ML-DFT (r2SCAN) gives Hf3In4Pd2 in P-62m an ε<sub>2</sub>^inter(5 eV) of 9.9. ML-DFT (r2SCAN) gives TaRh8W7O32 in Cmmm an ε<sub>2</sub>^inter(5 eV) of 6.65. ML-DFT (r2SCAN) gives Zn<sub>5</sub>Ni<sub>3</sub>Y<sub>2</sub> in P-4m2 an ε<sub>2</sub>^inter(5 eV) of 5.41. ML-DFT (r2SCAN) predicts that ZnNi<sub>9</sub>Si<sub>2</sub> in P4/mmm has an ε<sub>2</sub>^inter(5 eV) of 7.46. ML-DFT (r2SCAN) predicts that ScAg6Cu in P-3m1 has an ε<sub>2</sub>^inter(5 eV) of 4.92. ML-DFT (r2SCAN) gives Y4SeO3 in Cmmm an ε<sub>2</sub>^inter(5 eV) of 2.32. ML-r²SCAN+rVV10 predicts that SbSc<sub>3</sub>S<sub>2</sub> in I4/mmm has an ε<sub>2</sub>^inter(5 eV) of 6.67. ML-DFT (r2SCAN) predicts that CuAg<sub>5</sub>Se<sub>4</sub> in Immm has an ε<sub>2</sub>^inter(5 eV) of 7.35. ML-DFT (r2SCAN) predicts that CaTaPd2 in P4/mmm has an ε<sub>2</sub>^inter(5 eV) of 8.6. ML-DFT (r2SCAN) gives Ce1 Cu4 Pd1 in R3m, No. 160 an ε<sub>2</sub>^inter(5 eV) of 7.26. ML-DFT (r2SCAN) predicts that Ag<sub>3</sub>Ga<sub>8</sub>Er in R-3m has an ε<sub>2</sub>^inter(5 eV) of 4.12. ML-DFT (r2SCAN) gives Sn<sub>3</sub>InSr<sub>2</sub> in Cmmm an ε<sub>2</sub>^inter(5 eV) of 4.71. ML-DFT (r2SCAN) gives W<sub>2</sub>MoNiGa<sub>2</sub>Ba<sub>6</sub> in Pnnm an ε<sub>2</sub>^inter(5 eV) of 4.03. ML-r²SCAN+rVV10 gives SnK3Te4 in R-3m an ε<sub>2</sub>^inter(5 eV) of 5.59. ML-DFT (r2SCAN) predicts that ZnCd<sub>2</sub>La<sub>5</sub> in Pbam has an ε<sub>2</sub>^inter(5 eV) of 4.75. ML-DFT (r2SCAN) predicts that ZnAg<sub>2</sub>Ru in P4/mmm has an ε<sub>2</sub>^inter(5 eV) of 5.70. ML-DFT (r2SCAN) gives RhLi<sub>3</sub> in Fm-3m an ε<sub>2</sub>^inter(5 eV) of 2.27. ML-DFT (r2SCAN) predicts that Pt<sub>6</sub>VTa in Imm2 has an ε<sub>2</sub>^inter(5 eV) of 9.6. ML-DFT (r2SCAN) gives Mo<sub>3</sub>Nb<sub>9</sub>Zr<sub>6</sub>Li<sub>2</sub>Sr<sub>3</sub> in R-3m an ε<sub>2</sub>^inter(5 eV) of 7.80. ML-r²SCAN+rVV10 gives Nd2 O1 Sn1 Sr1 in P4/mmm, No. 123 an ε<sub>2</sub>^inter(5 eV) of 6.03. ML-DFT (r2SCAN) gives AuMg<sub>3</sub>Sc<sub>4</sub> in P4/mmm an ε<sub>2</sub>^inter(5 eV) of 7.55. ML-DFT (r2SCAN) predicts that PdHfSi<sub>2</sub> in Pnma has an ε<sub>2</sub>^inter(5 eV) of 10.8. ML-r²SCAN+rVV10 predicts that La<sub>4</sub>Sb<sub>2</sub>NbN<sub>2</sub> in C2/m has an ε<sub>2</sub>^inter(5 eV) of 8.6. ML-DFT (r2SCAN) predicts that WTi<sub>2</sub>CoN<sub>5</sub> in Cm has an ε<sub>2</sub>^inter(5 eV) of 9.2.